Wherever a method is named below, the value is a machine-learned estimate of what it would give, not a calculation or measurement. Some random noise has been added.

For the neutral-pair binding energy of the nearest-neighbour pair of a single Ru interstitial and an extra Au atom between lattice sites in SiGe, ordered as zinc blende (the real alloy is random), ML-HSE06 yields 0.9 eV.
Turning to a defect pair in HfSiO4 (I41/amd) with Ru on the Si sublattice next to Ge substituting for Si, the ML-HSE06 pair stabilization energy (energy saved by combining two neutral defects into a neutral complex) amounts to 0.6 eV.
Using ML-HSE06, we find that the binding energy (cost of moving the two defects far apart, all species neutral) for the Bi_As substitutional defect and Mo at an interstitial site on neighbouring sites in BAs is 0.0 eV.
If ML-r2SCAN is used for interstitial Zn at the boundary between Si(110) and a film of HfGe2 (C49) (remark: an idealized interface), the resulting energy of segregation (dopant at the optimal interface site minus dopant in the semiconductor) is -1.91 eV.
Based on ML-HSE06, the pairwise binding energy for the 1NN complex of a single Ni interstitial with Ru substituting for Ge in SiGe, ordered as zinc blende (the real alloy is random) (remark: all defects neutral) is estimated at 1.19 eV.
Estimated relaxed work of separation (cost per unit area of detaching the film, with the impurity on the more favourable face) for La(001) in contact with B-ended aluminium diboride-type TiB2(0001) across an interface containing 1.29 ML of N (remark: this method has passed no lab check, and failed one on pairs that react) (ML-r2SCAN+rVV10): 1.6 J/m2.
The ML-r2SCAN prediction for the relaxed work of separation (impurity left on the energetically preferred surface) of Sn(100) on B-ended ScB2(11-21) (aluminium diboride structure) with S at 1.17 monolayer coverage trapped beneath the film (remark: not checked against measurements) is 0.6 J/m².
The ML-r2SCAN+rVV10 data give the interfacial work of separation for Ta2C(0001) (anti-CdI2 structure) covered first with 6.6 atoms/nm² of Cr and then with Nb(110) (remark: this method has passed no lab check, and failed one on pairs that react) as 4.4 J/m².
ML-HSE06 pair binding energy (neutral charge states, negative if unbound) for C at a site normally held by O and a single P atom replacing Sn in adjacent positions in the rutile SnO2 lattice: about 2.7 eV.
